Estimates, from a fitted model

ML-estimated Debye temperature θ_D [K]:
SeNbZr, 320
Mg3MnAlCo3, 400
BaFe$_{2}$, 180
SrCo2Ga9, 320
SmPt2B2C, 350
NbMnSn (Ima2), 320
LiSb, 220
LaSi$_{2}$Pd$_{3}$, 300
CsSmMgSb4Te9, 170
Nb$_{2}$RuPtZn$_{2}$, 330
Au$_{0.1}$Pt$_{0.9}$Te$_{2}$ (P-3m1, #164), 200
SrSnSe2 (P21/c), 210
V$_{3}$Zr, 270
Si$_{2}$Rh, 390
TbCu3Si2, 400
LaAlGe$_{4}$, 270